* Sc3Cu4Al4 (Immm, No. 71): ML-r2SCAN+rVV10 estimated band gap 0.0 eV
* FeW2S4 (R3m), (0001) surface, from the bulk band edges: ML-HSE06 hybrid DFT ionization energy 5.3 eV
* LiVSO3F4 (P-31m, No. 162): ML-r2SCAN+U shear modulus 18 GPa
* Na2Se2O7 (P-1, No. 2): ML-r2SCAN meta-GGA mean lattice thermal conductivity with one isotope of each element at 300 K by the Boltzmann equation in r2SCAN 1.0 W/(m K)
* a-Se0.74Ga0.26: ML-r2SCAN+D3 (remark: a learned potential made the glass) formation energy -0.3 eV/atom
* 1L PtS2 in contact with As (01-12): ML-r2SCAN+rVV10 unrelaxed work of separation 0.4 J/m²
* Fm-3m Al(111) on I4/mmm Li2CN2(101): ML-r2SCAN+rVV10 (remark: this method failed a lab check) work of separation 0.4 J/m²
* Pb(001) on MgTiO3(10−14) (ilmenite structure): ML-r2SCAN+rVV10 with HSE06 band edges electron barrier 0.9 eV